compound & space group & system & functional & remark & result \\
\hline
Pd$_3$Ga & P4/mbm & (301) surface & ML-r²SCAN & - & specific surface energy 1.50 J/m2 \\
Mg$_3$GeO$_5$ & P6$_3$mc & - & ML-r²SCAN & - & low-frequency dielectric constant 9.4 \\
amorphous Al48Si48Y4 oxide & - & - & ML-r²SCAN & a learned potential made the glass & static dielectric constant 6.10 \\
K$_{11}$Ca$_4$TaSb$_6$P$_2$ & Pm & - & ML-r2SCAN+rVV10 & - & estimated E$_{gap}$ 1.12 eV \\